Surrogate-model predictions for materials that may not exist (not simulated directly).

According to ML-r2SCAN, trigonal BaCrIO6 (space group #149) has a ΔE_f of -1.7 eV atom⁻¹.